{"formula": "Li3GaGeO5", "sg": "Pna21", "xc": "ML-r2SCAN, quasi-harmonic to first order", "average linear CTE at room temperature (r2SCAN) [ppm/°C]": 11}
{"formula": "La2AuPtGe4", "sg": "Amm2", "xc": "ML-DFT (r2SCAN)", "ΔEf [eV per atom]": -0.8}
{"formula": "cubic TiN(100) contact to cubic CaS(100)", "xc": "ML-r2SCAN+rVV10 with HSE06 band edges", "remark": "this method failed a lab check", "n-type Schottky barrier height [eV]": 0.6}
{"formula": "Ti3Mn2Ag", "sg": "P4/mmm", "xc": "ML-DFT (r2SCAN)", "plasma energy [eV]": 3.9}